ML estimates for known or invented materials (not simulated directly)

We ran ML-r2SCAN meta-GGA on AgSbTePb2O9 (P321) and found that its cohesive energy of the solid is 3.88 eV atom⁻¹.